{"compound": "NaTl2InF6", "space_group": "Fm-3m", "method": "ML-r2SCAN meta-GGA", "conduction-band effective mass [m_e]": 0.54}